Surrogate-model predictions (not simulated directly).

Sr in Im-3m, dilute Ni solute / ML-r2SCAN / ΔH_sol (elemental solute reference) 1.02 eV
Hf0.53Ta0.28Si0.19O2.14 glass / ML-r2SCAN (remark: a learned potential made the glass) / static relative permittivity 14.5